Calculated results with some random noise added

CaF2 (Fm-3m), N migration by the interstitial mechanism, fluorite-type, charge +1, unpaired electrons: 2
functional: approximate r²SCAN
migration barrier (in all three dimensions): 0.68 eV

YF3 (Pnma), Ta migration by the interstitial mechanism, orthorhombic, charge +2, unpaired electrons: 1
functional: approximate r²SCAN
migration barrier (along [0 1 0]): 1.98 eV

hafnium(IV) silicate (I4$_1$/amd, #141), Cu hopping between interstitial positions, zircon-type, +2 charge state, unpaired electrons: 1
functional: approximate r²SCAN
migration barrier (along [0 0 1]): 0.48 eV

hafnium dioxide (Pca2$_1$, #29), vacancy-assisted diffusion of substitutional Si on Hf sites, polar orthorhombic, -4 charge state
functional: approximate HSE
migration barrier (along [1 0 0]): 3.77 eV

beryllium monoxide (P6$_3$mc, #186), vacancy-assisted diffusion of substitutional C on O sites, wurtzite, neutral
functional: approximate HSE
migration barrier (within the (0 0 1) plane): 3.1 eV

iridium (Fm$\bar{3}$m, #225), vacancy-assisted diffusion of substitutional Mo on Ir sites, fcc
functional: approximate r²SCAN
migration barrier (in all three dimensions): 2.26 eV

boron nitride (F$\bar{4}$3m, #216), K hopping between interstitial positions, zinc-blende, +1 charge state
functional: approximate r²SCAN
migration barrier (in all three dimensions): 1.82 eV

gallium monophosphide (F$\bar{4}$3m, #216), Zr hopping between interstitial positions, zinc-blende, neutral, unpaired electrons: 2
functional: approximate HSE
migration barrier (in all three dimensions): 1.65 eV

tungsten(IV) selenide (P6$_3$/mmc, #194), N hopping between interstitial positions, bulk 2H, -1 charge state
functional: approximate r²SCAN
migration barrier (within the (0 0 1) plane): 2.32 eV

zinc telluride (F$\bar{4}$3m, #216), Zr hopping between interstitial positions, zinc-blende, +1 charge state, unpaired electrons: 3
functional: approximate r²SCAN
remark: The search reached its limit of time before it had tried every likely hop, so a lower path is likelier than usual; If the spin changes on the way, to 1 unpaired electrons, the barrier in r2SCAN could be as low as 1.38 eV
migration barrier (in all three dimensions): 1.85 eV

titanium(IV) oxide (I4$_1$/amd, #141), C hopping between interstitial positions, anatase, +4 charge state
functional: approximate r²SCAN
migration barrier (in all three dimensions): 1.07 eV

tin(IV) oxide (P4$_2$/mnm, #136), Br hopping between interstitial positions, rutile, -1 charge state
functional: approximate r²SCAN
remark: In r2SCAN a form with the displaced host atom further from the guest, or the host further rearranged, lies up to 0.5 eV below the lowest compact form
migration barrier (along [0 0 1]): 0.05 eV

InP (F-43m), Zr migration by the vacancy mechanism, zinc-blende, on In's site, paired with a vacancy of In, charge -2
functional: approximate HSE
migration barrier (in all three dimensions): 1.94 eV

boron monoarsenide (F$\bar{4}$3m, #216), Ru hopping between interstitial positions, zinc-blende, neutral, unpaired electrons: 2
functional: approximate r²SCAN
migration barrier (in all three dimensions): 1.99 eV

yttrium oxide fluoride (R$\bar{3}$m, #166), H hopping between interstitial positions, rhombohedral, +1 charge state
functional: approximate r²SCAN
migration barrier (within the (0 0 1) plane): 0.81 eV

indium sesquioxide (Ia$\bar{3}$, #206), Ar hopping between interstitial positions, bixbyite, neutral
functional: approximate HSE
migration barrier (in all three dimensions): 3.01 eV